According to ML-r²SCAN on a learned potential's paths, Ba vacancy migration in Ba2Hf7O16 (R-3, no. 148) (ion charge: 2, path: the easiest) has a migration energy ΔE_m of 1.3 eV.